Estimated by a model fitted to DFT

crystal, theory, remark, work of separation [J m⁻²]
Al(001) bonded to rock salt-type TaN(110), surrogate r2SCAN+rVV10, "this method has passed no lab check, and failed one on pairs that react", 3.18
Im-3m V(100) on Fd-3m ZnRh2O4(100), surrogate r2SCAN+rVV10, this method failed a lab check: work of separation, 4.52
tetragonal InGaP2(100) [zincblende (110)]/rhombohedral Ba3As2O8(0001) stack, surrogate r2SCAN+rVV10, -, 0.3
face-centered cubic Au(100)/orthorhombic CuTe(001) stack, surrogate r2SCAN+rVV10, -, 0.89
body-centered cubic W(110)/tetragonal Tb2O2Te(101) stack, surrogate r2SCAN+rVV10, this method failed a lab check: work of separation, 1.63
hexagonal Ti(0001)/polar orthorhombic ZrO2(100) stack, surrogate r2SCAN+rVV10, this method failed a lab check: work of separation, 3.19
P6/mmm MgB2(0001) on Pm-3m ErMg(110), surrogate r2SCAN+rVV10, -, 4.37
Pm-3m HfRu(100) on R-3 Y6WO12(10-11), surrogate r2SCAN+rVV10, this method failed a lab check: work of separation, 2.3
rhombohedral Sb(0001)/rhombohedral NaInS2(10-14) stack, surrogate r2SCAN+rVV10, this method failed a lab check: work of separation, 0.33
face-centered cubic Rh(111)/cubic SrCl2(111) stack, surrogate r2SCAN+rVV10, this method failed a lab check: work of separation, 0.71
Pnma TiSi(110) on Ia-3 In2O3(110), surrogate r2SCAN+rVV10, this method failed a lab check: work of separation, 2.25
Fd-3m LaNi2(111) on Cmcm YSi(010), surrogate r2SCAN+rVV10, -, 1.85